Task: estimate the ML-r2SCAN result for Ti2FeAl (Fm-3m).
Answer: plasma frequency 3.47 eV

Q: What does ML-r²SCAN+D3 give for GeSiSe glass (atomic ratio Ge:Si:Se = 10:21:69) (remark: a learned potential made the glass)?
A: The predicted gap without tail states is 2.03 eV.

Q: What does ML-r2SCAN give for monoclinic AgBTi2O6 (#15)?
A: The electronic permittivity is 4.37.

Task: estimate the ML-r²SCAN+rVV10 with HSE06 band edges result for the tetragonal Ba2SnO4(001)/tetragonal CsN3(110) interface.
Answer: valence offset (film less substrate) 0.50 eV

Task: estimate the ML-r²SCAN+rVV10 result for monoclinic NpAu2Cs2Se4 (#12).
Answer: mean electron mass 6.4 electron masses

Q: What does ML-HSE06 give for the (1 0 3) surface plane of tetragonal IrMgNaH6 (#129) (from the bulk band edges)?
A: The ionization potential is 6.87 eV.

Q: What does ML-r2SCAN give for YB12 on CdSe(10-10)?
A: The interface energy is 1.55 J/m².

Task: estimate the ML-r2SCAN result for YbUPo4 (Ima2) (remark: without LO-TO splitting).
Answer: top optical phonon 135 cm⁻¹